Rough figures, taken from calculations and perturbed at random

[approximate r2SCAN] MgO in Fm-3m, vacancy-assisted Na on Mg sites (with V_Mg) [-3], rock-salt (remark: The guest and the vacancy have formal charges of one sign, so they may repel, and be kept together only by the definition): migration enthalpy (in all three dimensions) = 1.91 eV
[approximate HSE06] ZnTe in F-43m, interstitial Al atom, q = +1, zinc-blende: diffusion barrier (in all three dimensions) = 1.54 eV
[approximate r2SCAN] SnO2, diffusing Au interstitials carrying total charge +1, rutile: activation energy for migration (along [0 0 1]) = 0.04 eV
[approximate HSE06] zinc-blende GaSb, N on interstitial sites carrying total charge -1 (remark: r2SCAN's barrier changed by -0.35 eV from the smaller supercell to the larger, so it may not be converged in the cell's size; The final single points moved r2SCAN's barrier by +0.31 eV, so it depends on the k-points, or on which electronic state a run finds): hopping barrier for long-range diffusion (in all three dimensions) = 1.17 eV
[approximate r2SCAN] Pt in Fm-3m, W(Pt) diffusing via V(Pt), fcc: rate-limiting migration barrier (in all three dimensions) = 3.09 eV
[approximate HSE06] germanium, interstitial H atoms, q = +1: long-range migration barrier (in all three dimensions) = 0.6 eV
[approximate r2SCAN] zinc-blende InP, interstitial Ni in the 0 charge state: migration enthalpy (in all three dimensions) = 1.01 eV
[approximate HSE06] Si3N4 in P63/m, Al migration by the interstitial mechanism, β-phase, charge +3: hopping barrier for long-range diffusion (along [0 0 1]) = 0.43 eV
[approximate r2SCAN] InGaAs2, Ru in interstitial configuration [+1], ordered zinc-blende, unpaired electrons: 1 (remark: The search reached its limit of time before it had tried every likely hop, so a lower path is likelier than usual): migration barrier (within the (0 0 1) plane) = 0.28 eV
[approximate HSE06] GaN in P63mc, vacancy-mediated Zr diffusion, wurtzite, on Ga's site, paired with a vacancy of Ga, charge -2: rate-limiting migration barrier (in all three dimensions) = 2.11 eV
[approximate r2SCAN] fluorite CaF2, Mo interstitial carrying total charge +2 (remark: r2SCAN's barrier changed by -0.50 eV from the smaller supercell to the larger, so it may not be converged in the cell's size; The program warned of excitonic_instability at the lowest form or on the highest hop, so an electronic state may not be the lowest; At the highest saddle the closed shell isn't the lowest electronic state; If the spin changes on the way, to 2 unpaired electrons, the barrier in r2SCAN in the smaller cell could be as low as 3.77 eV; If the spin changes on the way, to 4 unpaired electrons, the barrier in r2SCAN could be as low as 2.74 eV; If the spin changes on the way, to 4 unpaired electrons, the barrier in HSE06 could be as low as 2.74 eV): migration energy (in all three dimensions) = 4.21 eV
[approximate r2SCAN] NiSi2 in Fm-3m, Co migration by the vacancy mechanism, fluorite-type, on Ni's site, paired with a vacancy of Ni (remark: The final single points moved r2SCAN's barrier by +0.30 eV, so it depends on the k-points, or on which electronic state a run finds; In r2SCAN the search met a form with two or more host atoms on other elements' sites, 2.0 eV under the path's top; The r2SCAN search in 96 sites also met a path whose top is at only about 3.0 eV): rate-limiting migration barrier (in all three dimensions) = 4.42 eV
[approximate r2SCAN] bulk 2H-WS2, interstitial Mg carrying total charge +2: kinetic barrier to long-range diffusion (within the (0 0 1) plane) = 1.27 eV
[approximate r2SCAN] YOF in R-3m, interstitial Au atoms, q = -1, rhombohedral (remark: In r2SCAN a form with the displaced host atom further from the guest, or the host further rearranged, lies up to 0.4 eV below the lowest compact form): migration enthalpy (within the (0 0 1) plane) = 0.64 eV
[approximate HSE06] GeO2 in P42/mnm, Si interstitial with charge +2, rutile (remark: At the lowest form or the saddle a carrier is only weakly bound, and spreads over much of the supercell): migration energy (along [0 0 1]) = 2.3 eV
[approximate r2SCAN] Y3Al5O12 in Ia-3d, interstitial C diffusion, garnet, charge -2: migration barrier (in all three dimensions) = 1.54 eV